Machine-learning estimates, not calculations

NiAs (10-10)/LaYO3 (001)
functional: estimated r²SCAN+rVV10
remark: this method failed a lab check: work of separation
interface separation energy: 1.1 J/m^2

Sb2O3 (100) (valentinite structure)/Na (110) interface
functional: estimated r²SCAN+rVV10
remark: this method failed a lab check: a work of adhesion's change between two substrates
work of interfacial separation per unit area: 0.4 J/m^2

LaOBr (001) (matlockite structure)/Pt (111) interface
functional: estimated r²SCAN+rVV10
remark: this method failed a lab check: a work of adhesion's change between two substrates
work of interfacial separation per unit area: 0.6 J/m^2

CoPt (100)/La4Ti3O12 (0001)
functional: estimated r²SCAN+rVV10
remark: this method failed a lab check: work of separation
interface separation energy: 1.4 J/m^2

PrCd (100)/AlB2 (10-12)
functional: estimated r²SCAN+rVV10
interface separation energy: 3.1 J/m^2

MnPd (110)/c-BN (110)
functional: estimated r²SCAN+rVV10
remark: this method failed a lab check: work of separation
interface separation energy: 1.9 J/m^2

Fd-3m ScNi2(110) on R3m GeTe(11-20)
functional: estimated r²SCAN+rVV10
remark: this method failed a lab check: work of separation
interface separation energy: 2.8 J/m^2

P63/mmc K3Bi(0001) on Fm-3m KCl(100)
functional: estimated r²SCAN+rVV10
interface separation energy: 0.2 J/m^2

P4/mmm NbRu(101) on Pmmn TaNi3(001)
functional: estimated r²SCAN+rVV10
interface separation energy: 4.7 J/m^2

PtSb (10-10)/PrMg2 (111)
functional: estimated r²SCAN+rVV10
interface separation energy: 2.4 J/m^2

SrTiO3 (100)/MgTe (11-20)
functional: estimated r²SCAN+rVV10
interface separation energy: 0.8 J/m^2

Ti2N (101) (anti-rutile structure)/V (110) interface
functional: estimated r²SCAN+rVV10
remark: this method has passed no lab check, and failed one on pairs that react
work of interfacial separation per unit area: 4 J/m^2